Predictions of a model fitted to DFT for known or invented materials.

We ran ML-r2SCAN on O48 Pb7 Sn1 Ti16 [#12] (at 300 K) and found that its κ_lat without phonon-isotope scattering is 4 W m⁻¹ K⁻¹. We ran ML-r2SCAN on Ba1 Ni1 O2 [#62] and found that its average LTC at 300 K excluding isotope scattering, from r2SCAN Boltzmann transport calculations is 5 W m⁻¹ K⁻¹. We ran ML-r²SCAN+U on Ge1 Ni4 O8 Si1 [#216] (at 300 K) and found that its κ_lat without phonon-isotope scattering is 30 W m⁻¹ K⁻¹. When AlMnSbO6 [P-31c] (at 300 K) is calculated with ML-r²SCAN+U, the κ_lat without phonon-isotope scattering is 23 W m⁻¹ K⁻¹. We ran ML-r²SCAN+rVV10 on Cd1 Mg1 O2 [#33] (temperature: 300) and found that its average LTC at 300 K excluding isotope scattering, from r2SCAN Boltzmann transport calculations is 12 W m⁻¹ K⁻¹. When Sr3SO6 [R-3] (at 300 K) is calculated with ML-r2SCAN, the κ_lat without phonon-isotope scattering is 4 W m⁻¹ K⁻¹. We ran ML-r2SCAN on As4 Cd1 Mg1 [#14] and found that its average LTC at 300 K excluding isotope scattering, from r2SCAN Boltzmann transport calculations is 4 W m⁻¹ K⁻¹. When C8H21O4PS [#2] is calculated with ML-r²SCAN+rVV10, the average LTC at 300 K excluding isotope scattering, from r2SCAN Boltzmann transport calculations is 1.4 W m⁻¹ K⁻¹. When Cu1 Ga1 Mn1 S3 [#62] (at 300 K) is calculated with ML-r2SCAN, the κ_lat without phonon-isotope scattering is 3.2 W m⁻¹ K⁻¹. We ran ML-r2SCAN on LiHSeO3 (lithium hydrogen selenite) [#19] (temperature: 300) and found that its average LTC at 300 K excluding isotope scattering, from r2SCAN Boltzmann transport calculations is 1.5 W m⁻¹ K⁻¹. We ran ML-r²SCAN+rVV10 on Gd1 I4 K1 [#2] and found that its average LTC at 300 K excluding isotope scattering, from r2SCAN Boltzmann transport calculations is 0.4 W m⁻¹ K⁻¹. We ran ML-r2SCAN on Au2 Hg1 O5 Zn2 [#38] (at 300 K) and found that its κ_lat without phonon-isotope scattering is 5 W m⁻¹ K⁻¹. We ran ML-r2SCAN on Nb1 O5 V1 [#19] (at 300 K) and found that its κ_lat without phonon-isotope scattering is 2.9 W m⁻¹ K⁻¹. When Ga2GeSe [R-3] is calculated with ML-r2SCAN, the average LTC at 300 K excluding isotope scattering, from r2SCAN Boltzmann transport calculations is 8 W m⁻¹ K⁻¹. When Fe2 O14 P4 Pb1 [#160] (at 300 K) is calculated with ML-r²SCAN+U, the κ_lat without phonon-isotope scattering is 1.5 W m⁻¹ K⁻¹. We ran ML-r2SCAN on K4 Mg2 S6 Sn1 [#5] and found that its average LTC at 300 K excluding isotope scattering, from r2SCAN Boltzmann transport calculations is 0.7 W m⁻¹ K⁻¹.